Machine-learning estimates, not calculations

Calculations on a LaH2(110)/SrSn(010) junction with ML-estimated r2SCAN+rVV10 yield a work of separation of 0.7 J/m^2.
Calculations on a TaB2(10-11)/MnIr(112) junction with ML-estimated r2SCAN+rVV10 yield a work of separation of 3.6 J/m^2.
Calculations on a Hf3Te2(001)/Pt2Ge3(100) junction with ML-estimated r2SCAN+rVV10 yield a work of separation of 0.9 J/m^2.
Calculations on a Zr3Al3C5(0001)/AlInAs2(100) [zincblende (110)] junction with ML-estimated r2SCAN+rVV10 (remark: this method failed a lab check: work of separation) yield a work of separation of 1.7 J/m^2.
Calculations on a Nb2B3(010)/IrO2(100) junction with ML-estimated r2SCAN+rVV10 yield a work of separation of 5 J/m^2.
With ML-estimated r2SCAN+rVV10, we obtain for P4/mbm Ta3B2(110) on P3121 Se(10-10) (remark: this method failed a lab check: work of separation) a work of separation of 4 J/m^2.
With ML-estimated r2SCAN+rVV10, we obtain for Pm-3m HfRu(110) on Im-3m Ta(110) a work of separation of 5.5 J/m^2.
Calculations on Cmce Ga(001) on P63/mmc NiSb(0001) with ML-estimated r2SCAN+rVV10 yield a work of separation of 2.8 J/m^2.